Crystal  Space group  Functional  Ideal solar cell efficiency for a 0.5 μm thick absorber with direct absorption only [%]
triclinic C$_8$H$_5$IN$_4$  P1  ML-r2SCAN+rVV10 shifted to the HSE06 gap  1
Ac2O2(CN2)  R3  ML-r2SCAN shifted to the HSE06 gap  0
Sr4N2HCl  R-3m  ML-r2SCAN shifted to the HSE06 gap  5
triclinic Sb$_{28}$H$_{24}$As$_2$O$_4$S$_4$  P-1  ML-r2SCAN+rVV10 shifted to the HSE06 gap  21
orthorhombic Ag$_3$AlGeO$_5$  Pna2$_1$  ML-r2SCAN shifted to the HSE06 gap  17
trigonal NaZnGaF$_6$  P-31c  ML-r2SCAN shifted to the HSE06 gap  0
orthorhombic Cs$_4$Ga$_2$OGe  Amm2  ML-r2SCAN shifted to the HSE06 gap  23
triclinic CoC$_2$Se$_2$O$_6$F$_6$  P-1  ML-r2SCAN+rVV10 shifted to the HSE06 gap  0
tetragonal BaSc$_2$F$_8$  P4/mmm  ML-r2SCAN shifted to the HSE06 gap  0
monoclinic BaSbTe$_3$  C2/m  ML-r2SCAN+rVV10 shifted to the HSE06 gap  16
trigonal Zr$_2$TlBi$_4$H$_2$N$_3$O$_7$  P3  ML-r2SCAN+rVV10 shifted to the HSE06 gap  6
orthorhombic KTb$_2$CuTe$_4$  Cmcm  ML-r2SCAN shifted to the HSE06 gap  18
triclinic Cu$_3$GeTa$_2$NbO$_{11}$  P-1  ML-r2SCAN shifted to the HSE06 gap  9
orthorhombic KFe$_{15}$I$_{21}$Br$_{10}$  C222$_1$  ML-r2SCAN+U+rVV10 shifted to the HSE06 gap  5
tetragonal CeCuNTe  P4/nmm  ML-r2SCAN shifted to the HSE06 gap  26
CdY2F8  C2/m  ML-r2SCAN shifted to the HSE06 gap  0